Estimated by a model fitted to DFT

Task: estimate the surrogate HSE06 result for F on O's site next to Nb on Hf's site in HfO2 (Pca21).
Answer: binding energy (positive means attraction) for F_O⁻ + Nb_Hf⁻ ⇌ (F_O–Nb_Hf)²⁻ 0.53 eV

Task: estimate the ML-HSE06 result for a nearest-neighbor Al_Si–Zn_C pair in 4H-CSi (remark: shallow levels aren't counted).
Answer: (+/0) defect level above the top of the valence band 0.7 eV